Surrogate-model predictions

[surrogate HSE] monoclinic ZrO2 [P21/c], Re on Zr's site next to S on O's site: pair binding energy (positive means attraction) for Re_Zr^{+} + S_O^{0} ⇌ (Re_Zr–S_O)^{+} = 0.47 eV
[ML-HSE] wurtzite GaN [P63mc], Cu on Ga's site next to Ge on Ga's site: pair binding energy (positive means attraction) for Cu_Ga^{-} + Ge_Ga^{+} ⇌ (Cu_Ga–Ge_Ga)^{0} = 0.56 eV
[estimated HSE] alpha-Al2O3 [R-3c], Ga on Al's site next to Li on Al's site: pair binding energy (positive means attraction) for neutral pair from neutral constituents = 0.09 eV
[estimated HSE] cubic indium phosphide [F-43m, #216], La_In-Cl_i: pair binding energy (positive means attraction) for La_In^{0} + Cl_i^{+} ⇌ (La_In–Cl_i)^{+} = 0.32 eV
[ML-predicted HSE] cubic yttrium oxide [Ia-3, #206], Na_Y-O_i: pair binding energy (positive means attraction) for EF at the CBM = -1.1 eV
[ML-estimated HSE] CuAu-I ordered In0.5Ga0.5As [P-4m2, #115], Ge_In-Si_Ga, ordered alloy: pair binding energy (positive means attraction) for neutral pair from neutral constituents = -0.31 eV
[ML-estimated HSE] A-lanthanum oxide, C_La-Si_La: pair binding energy (positive means attraction) for C_La^{2+} + Si_La^{+} ⇌ (C_La–Si_La)^{3+} = 0.75 eV
[ML-estimated HSE] bixbyite indium oxide [Ia-3, #206], As_In-C_O: pair binding energy (positive means attraction) for As_In^{0} + C_O^{2+} ⇌ (As_In–C_O)^{2+} = 2.6 eV
[ML-predicted HSE] m-hafnium oxide, C_O-Co_i: pair binding energy (positive means attraction) for neutral pair from neutral constituents = 3.17 eV
[surrogate HSE] periclase (magnesium oxide), B_Mg-Be_Mg: pair binding energy (positive means attraction) for EF at the VBM = 0.69 eV
[ML-HSE] rutile germanium dioxide [P4_2/mnm, #136], F interstitial neighboring the vanadium interstitial: pair binding energy (positive means attraction) for F_i^{-} + vanadium_i^{3+} ⇌ (F_i–vanadium_i)^{2+} = 1.71 eV
[surrogate HSE] β-silicon nitride, Ge_Si-Y_Si: pair binding energy (positive means attraction) for Ge_Si^{0} + Y_Si^{-} ⇌ (Ge_Si–Y_Si)^{-} = -0.05 eV
[ML-estimated HSE] IGZO [P2/m, #10], La_Zn-Sr_Ga, ordered alloy: pair binding energy (positive means attraction) for EF at the CBM = 0.4 eV
[ML-predicted HSE] tetragonal strontium titanate [I4/mcm, #140], Zn_Ti-K_i: pair binding energy (positive means attraction) for Zn_Ti^{0} + K_i^{+} ⇌ (Zn_Ti–K_i)^{+} = 0.3 eV
[surrogate HSE] zincblende Si0.5Ge0.5, Sb_Si-Cr_i, ordered alloy: pair binding energy (positive means attraction) for EF at the VBM = -0.35 eV
[ML-predicted HSE] molybdenite (molybdenum disulfide) [P6_3/mmc, #194], C_S-Si_S: pair binding energy (positive means attraction) for neutral pair from neutral constituents = 1.4 eV